Surrogate-model predictions

With estimated r2SCAN+rVV10, we obtain for tantalum (111) grown on ZrRh3 (111) a work of separation of 4.63 J/m².
With estimated r2SCAN+rVV10, we obtain for lanthanum monoselenide (100) grown on Ba2BiSbO6 (01-12) (remark: this method failed a lab check: work of separation) a work of separation of 1.09 J/m².
Calculations on gallium phosphide (100) grown on rhombohedral molybdenum disulfide (0001) with estimated r2SCAN+rVV10 yield a work of separation of 0.3 J/m².
With estimated r2SCAN+rVV10, we obtain for GaO2H (100) grown on Ba2ZrO4 (001) a work of separation of 0.92 J/m².